| Crystal | Method | Remark | Unrelaxed work of separation [J/m^2] |
|---|---|---|---|
| Sn3Ti in contact with a-Al2O3, interfacial oxygen 7 nm⁻² | ML-DFT (r2SCAN) | a learned potential made the glass | 2.36 |
| crystalline Ta in contact with a-HfSiO4 | ML-DFT (r2SCAN) | a learned potential made the glass | 2.56 |
| crystalline Zr3WC4 in contact with a-SiO2 | ML-DFT (r2SCAN) | a learned potential made the glass | 1.04 |
| Ti3Ca in contact with a-ZrO2 | ML-DFT (r2SCAN) | a learned potential made the glass | 3.72 |
| crystalline V3Zr on amorphous Al2O3 | ML-DFT (r2SCAN) | a learned potential made the glass | 3.89 |
| Rh3Cd in contact with a-HfO2 | ML-DFT (r2SCAN) | a learned potential made the glass | 1.26 |
| Ti3Al in contact with a-ZrO2, interfacial oxygen 7 nm⁻² | ML-DFT (r2SCAN) | a learned potential made the glass | 3.56 |
| TcZr on amorphous HfO2 | ML-DFT (r2SCAN) | a learned potential made the glass | 3.34 |
| Ge3Ir in contact with a-ZrO2 | ML-DFT (r2SCAN) | a learned potential made the glass | 0.89 |
| crystalline Zn in contact with a-HfSiO4 | ML-DFT (r2SCAN) | a learned potential made the glass | 0.33 |
| Nb3Bi in contact with a-HfO2 | ML-DFT (r2SCAN) | a learned potential made the glass | 0.83 |
| V3Sn in contact with a-SiO2 | ML-DFT (r2SCAN) | a learned potential made the glass | 0.36 |
| Nb3Al in contact with a-HfSiO4 | ML-DFT (r2SCAN) | a learned potential made the glass | 1.54 |
| Pt3Re in contact with a-HfSiO4, interfacial oxygen 2 nm⁻² | ML-DFT (r2SCAN) | a learned potential made the glass | 1.16 |
| crystalline NbVN2 in contact with a-HfO2, interfacial oxygen 4.5 nm⁻² | ML-DFT (r2SCAN) | a learned potential made the glass | 3.99 |
| PtZn on amorphous HfO2 with 2 O/nm² between them | ML-DFT (r2SCAN) | a learned potential made the glass | 2.54 |
| crystalline V3Pt in contact with a-ZrO2 | ML-DFT (r2SCAN) | a learned potential made the glass | 3.78 |
| crystalline HfN in contact with a-HfO2 | ML-DFT (r2SCAN) | a learned potential made the glass | 2.78 |
| Ag3Mo in contact with a-SiO2 | ML-DFT (r2SCAN) | a learned potential made the glass | 0.20 |
| crystalline La3NbN4 in contact with a-HfO2, interfacial oxygen 7 nm⁻² | ML-DFT (r2SCAN) | a learned potential made the glass | 3.69 |
| crystalline Nb3ScC4 in contact with a-Al2O3 | ML-DFT (r2SCAN) | a learned potential made the glass | 1.58 |
| Ni3Zr on amorphous SiO2 | ML-DFT (r2SCAN) | a learned potential made the glass | 1.35 |
| crystalline Ru3MoN4 in contact with a-Al2O3, interfacial oxygen 4.5 nm⁻² | ML-DFT (r2SCAN) | a learned potential made the glass | 2.60 |
| crystalline Al3Ta in contact with a-ZrO2 | ML-DFT (r2SCAN) | a learned potential made the glass | 2.33 |
| Co3Pb on amorphous HfO2 | ML-DFT (r2SCAN) | a learned potential made the glass | 0.26 |
| Ba3Ti on amorphous HfO2 | ML-DFT (r2SCAN) | a learned potential made the glass | 2.66 |
| crystalline WN in contact with a-ZrO2, interfacial oxygen 4.5 nm⁻² | ML-DFT (r2SCAN) | a learned potential made the glass | 4.22 |
| crystalline Mo3Ti in contact with a-Al2O3, interfacial oxygen 7 nm⁻² | ML-DFT (r2SCAN) | a learned potential made the glass | 1.82 |
| BaSr in contact with a-ZrO2 | ML-DFT (r2SCAN) | a learned potential made the glass | 2.97 |
| largely disordered AlCu in contact with a-Al2O3 | ML-DFT (r2SCAN) | a learned potential made the glass | 1.81 |
| Nb3Ru in contact with a-HfO2, interfacial oxygen 7 nm⁻² | ML-DFT (r2SCAN) | a learned potential made the glass | 3.20 |
| Pd3Ba in contact with a-HfO2 | ML-DFT (r2SCAN) | a learned potential made the glass | 1.77 |